Rough figures, taken from calculations and perturbed at random.

For reference, the approximate HSE06 E<sub>bind</sub> (positive if bound) for neutral pair from neutral constituents for the Hf-vacancy pair (Hf<sub>Al</sub>–Vac<sub>O</sub>) in θ-Al<sub>2</sub>O<sub>3</sub> is about 1.39 eV.
The approximate HSE06 E<sub>bind</sub> (positive if bound) for neutral pair from neutral constituents for the Cl-Cl pair (Cl<sub>O</sub>–Cl<sub>O</sub>) in monoclinic Ga<sub>2</sub>O<sub>3</sub> is about -0.31 eV.
If approximate HSE06 is used for the C-C pair (C<sub>N</sub>–C<sub>N</sub>) in Si<sub>2</sub>N<sub>2</sub>O (#36), the resulting E<sub>bind</sub> (positive if bound) for neutral pair from neutral constituents is about -0.1 eV.
For Sn on Si's site next to interstitial Cu in diamond cubic Si (Fd-3m), the E<sub>bind</sub> (positive if bound) for neutral pair from neutral constituents at the approximate HSE06 level of theory is about 0.0 eV.
The approximate HSE06 functional places the E<sub>bind</sub> (positive if bound) for neutral pair from neutral constituents for the F-vacancy pair (F<sub>S</sub>–Vac<sub>Mo</sub>) in molybdenite (MoS<sub>2</sub>) (#194) at about 2.51 eV.
